| formula | space group | method | Poisson's ratio (μ) |
|---|---|---|---|
| C14H6AlBrN2O4 | P-1 | ML-r2SCAN+rVV10 | 0.321 |
| Y5AlCu4 | P4/mmm | ML-r2SCAN | 0.284 |
| BaRh2O6 | P-31m | ML-r2SCAN | 0.341 |
| Gd2MnCuAs2O2 | P-4m2 | ML-r2SCAN | 0.278 |